Estimates from a network trained on simulations for real and hypothetical materials (not first-principles results).

compound & theory & remark & Schottky barrier to the conduction band [eV] \\
\hline
cubic ScSb(100)/cubic PbS(110) contact & ML-r²SCAN+rVV10 with HSE06 band edges & this method failed a lab check & -0.28 \\
CsCl-type YAg(110)/hexagonal Na$_3$P(10$\bar{1}$0) contact & ML-r²SCAN+rVV10 with HSE06 band edges & this method failed a lab check & -0.24 \\
cubic YSe(100)/tetragonal Cu$_2$CdSnS$_4$(103) contact & ML-r²SCAN+rVV10 with HSE06 band edges & this method failed a lab check & 0.23 \\
cubic TbHg(100)/rhombohedral NaLuS$_2$(10$\bar{1}$4) contact & ML-r²SCAN+rVV10 with HSE06 band edges & this method failed a lab check; 4f levels left out & 0.24 \\
orthorhombic BaPd(010)/orthorhombic PdSe$_2$(001) contact & ML-r²SCAN+rVV10 with HSE06 band edges & this method failed a lab check & 0.22 \\
P6/mmm HfB2(10-11) on R-3 In6WO12(11-20) & ML-r²SCAN+rVV10 with HSE06 band edges & this method failed a lab check & 0.23 \\
orthorhombic YSi(111)/cubic SrO(100) contact & ML-r²SCAN+rVV10 with HSE06 band edges & this method failed a lab check & 1.14 \\
P-Ti$_3$AlC(100)/orthorhombic Bi$_2$SiO$_5$(100) contact & ML-r²SCAN+rVV10 with HSE06 band edges & this method failed a lab check & 1.10 \\
Cu2SnTe3 (121)/RbLaS2 (10-14) Schottky contact & ML-r²SCAN+rVV10 with HSE06 band edges & this method failed a lab check & 1.60 \\
orthorhombic TiSi(110)/cubic Ar(110) contact & ML-r²SCAN+rVV10 with HSE06 band edges & this method failed a lab check & 3.25 \\
I4/mcm CuAl2(101) on F-43m GaAs(100) & ML-r²SCAN+rVV10 with HSE06 band edges & this method failed a lab check & 0.89 \\
cubic TiW(100) [bcc (100)]/rhombohedral MgCN$_2$(01$\bar{1}$2) contact & ML-r²SCAN+rVV10 with HSE06 band edges & this method failed a lab check & 1.61 \\
tetragonal Sr$_2$Nb$_5$O$_9$(001)/tetragonal WO$_3$(001) contact & ML-r²SCAN+rVV10 with HSE06 band edges & this method failed a lab check & -0.71 \\
hexagonal Mg(10$\bar{1}$1)/cubic RuSi(110) contact & ML-r²SCAN+rVV10 with HSE06 band edges & this method failed a lab check & 0.37 \\
fcc Cu(111)/cubic Rb$_2$SnCl$_6$(111) contact & ML-r²SCAN+rVV10 with HSE06 band edges & this method failed a lab check & 0.32 \\
P63/m Ti3Se4(11-20) on P-3m1 Pd3P2S8(0001) & ML-r²SCAN+rVV10 with HSE06 band edges & this method failed a lab check & 0.58 \\